# Approximate values from a learned model for materials that may not exist

rhombohedral silver aluminum oxide (R3̄m); ML-HSE06; high-frequency relative permittivity 4.90
cubic ZrCu₂Zn (Fm3̄m), (100) slab; ML-r2SCAN; vacuum work function 4.35 eV
hexagonal YPt₃W₂ (P6/mmm); ML-r2SCAN; electron-phonon resistivity at 300 K 51 μΩ-cm
nickel monoaluminide (110) on top of lanthanum scandate (010); ML-r2SCAN+rVV10 with HSE06 band edges; Ec − EF at the interface 2.77 eV
gallium nitride–Al₀.₄₃₇₅Ga₀.₅₆₂₅As₀.₉₃₇₅Sb₀.₀₆₂₅ heterointerface, pseudomorphic on InP(001); ML-HSE06+SOC (remark: this method failed a lab check); conduction band discontinuity ΔEc (positive if higher in Al₀.₄₃₇₅Ga₀.₅₆₂₅As₀.₉₃₇₅Sb₀.₀₆₂₅) 0.16 eV
monoclinic C₁₂H₁₂I₂N₂Zn (C2/c); ML-r2SCAN+rVV10; estimated electronic band gap 2.76 eV
monoclinic Hg₂Ge₂AsP₃ (C2), interstitial Li atom; an ML model of the study of a defect (r2SCAN, against HSE06's band edges) (remark: further charges may be stable); energy of formation of the defect with the Fermi energy at the gap centre, in the growth limit that favours it 0.58 eV
Pt2Ga3 on ZnSe(110); ML-r2SCAN; interface energy 0.95 J m⁻²
(Ag,In)Ox-inserted amorphous SiO₂/HfO₂ (inserted cations: 50% Ag, 50% In); ML-r2SCAN (remark: a learned potential made the glass; this method failed a lab check; the HfO2 is largely crystalline); threshold voltage shift ΔVth -0.675 V
orthorhombic Sm₂Zr₄Si₃Tc₂Ge₃ (Amm2), neutral Zr-site vacancy, zirconium-rich environment; ML-r2SCAN; formation enthalpy 3.63 eV
monoclinic MnRuPt₆ (C2/m), neutral Ru-site vacancy, ruthenium-rich environment; ML-r2SCAN; formation enthalpy 1.13 eV
anticotunnite cesium sulfide (100) with an orthorhombic RbO (011) overlayer; ML-r2SCAN+rVV10 (remark: this method failed a lab check); separation work 0.38 J m⁻²